Output of a DFT surrogate for possibly hypothetical materials:

At the ML model of the study of adsorption in HSE06+D4 (starting from r2SCAN's structures) level, the NaBaAgH$_{4}$(11$\bar{2}$0) surface in P3m1 shows an adsorption energy of CO by HSE06+D4 of -0.38 eV.
According to an ML model of a dielectric-dependent hybrid with spin–orbit coupling, the LaGaO$_{3}$/KSbO$_{3}$ heterojunction, (001) orientation, at the in-plane lattice constant of SrHf$_{0.5}$Ti$_{0.5}$O$_{3}$ (remark: this method failed a lab check) has an electron barrier from the first layer into the second of -4.04 eV.
At the ML-r2SCAN+U level, La$_{2}$Sc$_{2}$TiO$_{8}$ in I4$_{1}$/a shows a mean electron mass of 6.6 m_e.
At the ML-hybrid DFT (HSE06) level, SrLi$_{2}$Lu$_{3}$Nb$_{9}$Os$_{2}$O$_{25}$ in Cm shows an energy of formation of -2.62 eV/atom.
At the ML-r2SCAN+rVV10 with HSE06 band edges level, monolayer antimonene on Co(10-10) (remark: this method failed a lab check) shows an electron barrier of 0.90 eV.
At the ML-r2SCAN+rVV10 level, a film of W(110) on NbC(001) (remark: this method failed a lab check) shows a work of separation of 3.98 J/m².
According to ML-DFT (r2SCAN), the (10-11) surface of PaGaC2 in P3m1 has a surface energy of 1.17 J/m2.
At the ML-r2SCAN with HSE06 band edges level, In substituting for Hg in HgZnS$_{2}$ in P$\bar{4}$m2 (in the growth that favours it most) (remark: further charges may be stable) shows a formation energy with Fermi level in mid gap of -0.29 eV.
At the ML-DFT (PBEsol) level, the CaLaCo$_{2}$N$_{2}$(112) surface in P$\bar{4}$m2 shows a surface energy of 1.44 J/m2.
According to ML-DFT (r2SCAN), the TiPd$_{5}$Au$_{2}$(221) surface in P4/mmm has a surface energy of 1.53 J/m2.
At the ML-HSE06 with spin–orbit coupling level, the Cd$_{x}$Mg$_{1-x}$Te (x = 0.625)/CdSe$_{1-x}$Te$_{x}$ (x = 0.8125) heterojunction, (110) orientation, at the in-plane lattice constant of CdTe (remark: this method failed a lab check) shows an electron barrier from the first layer into the second of -0.58 eV.
According to ML-DFT (r2SCAN), the gadolinium scandium oxide(100) surface in C2/m (from the bulk band edges) has an ionization energy of 5.99 eV.